Predictions of a model fitted to DFT for real and hypothetical materials (not calculations).

With ML-r²SCAN, we obtain for a-Sn-Ge-S-Te (28 at.% Ge, 18 at.% S and 10 at.% Te, balance Sn) (remark: a learned potential made the glass) a static dielectric constant of 31.6.
Calculations on amorphous Bi80Si20 oxynitride with 50% N with ML-r²SCAN (remark: a learned potential made the glass) yield a static dielectric constant of 25.8.
With ML-r²SCAN, we obtain for amorphous Ta63Si37 oxide (remark: a learned potential made the glass) a static dielectric constant of 11.0.
With ML-r²SCAN, we obtain for a-N-B (23 at.% B, balance N, ρ = 2.624 g/cm³) (remark: a learned potential made the glass) a static dielectric constant of 8.5.
Calculations on amorphous lanthanum phosphorus tantalum oxide (La₀.₈₃P₀.₁₂Ta₀.₀₅O₁.₆₇) with ML-r²SCAN (remark: a learned potential made the glass) yield a static dielectric constant of 23.4.
With ML-r²SCAN, we obtain for amorphous lanthanum hafnium scandium oxide (Hf/(La+Hf+Sc) = 0.17, Sc/(La+Hf+Sc) = 0.09) (remark: a learned potential made the glass) a static dielectric constant of 25.1.
Calculations on a-LaMgON (31.1 at.% La, 16.7 at.% Mg, 29.7 at.% O and 22.4 at.% N) with ML-r²SCAN (remark: a learned potential made the glass) yield a static dielectric constant of 25.4.
Calculations on amorphous tin germanium indium oxide (Ge/(Sn+Ge+In) = 0.18, In/(Sn+Ge+In) = 0.14) with ML-r²SCAN (remark: a learned potential made the glass) yield a static dielectric constant of 13.9.
With ML-r²SCAN, we obtain for amorphous As73Pb27 oxide (remark: a learned potential made the glass) a static dielectric constant of 13.1.
With ML-r²SCAN, we obtain for a-SiBON (22.7 at.% Si, 16.4 at.% B, 42.6 at.% O and 18.3 at.% N) (remark: a learned potential made the glass) a static dielectric constant of 4.50.
Calculations on a-Ge-Te-S (20 at.% Te and 8 at.% S, balance Ge) with ML-r²SCAN (remark: a learned potential made the glass) yield a static dielectric constant of 26.0.
With ML-r²SCAN, we obtain for amorphous Zr87Ba13 oxynitride with 71% N (remark: a learned potential made the glass) a static dielectric constant of 26.9.
Calculations on a-AlPON (20.4 at.% Al, 16.7 at.% P, 44 at.% O and 18.9 at.% N) with ML-r²SCAN (remark: a learned potential made the glass) yield a static dielectric constant of 7.19.
Calculations on amorphous tin silicon magnesium oxide (Si/(Sn+Si+Mg) = 0.23, Mg/(Sn+Si+Mg) = 0.1) with ML-r²SCAN (remark: a learned potential made the glass) yield a static dielectric constant of 11.7.
Calculations on a-As-Se-Ge (29 at.% Se and 17 at.% Ge, balance As) with ML-r²SCAN (remark: a learned potential made the glass) yield a static dielectric constant of 13.4.
With ML-r²SCAN, we obtain for amorphous aluminum tin indium silicon oxide (Sn/(Al+Sn+In+Si) = 0.28, In/(Al+Sn+In+Si) = 0.25, Si/(Al+Sn+In+Si) = 0.16) (remark: a learned potential made the glass) a static dielectric constant of 11.2.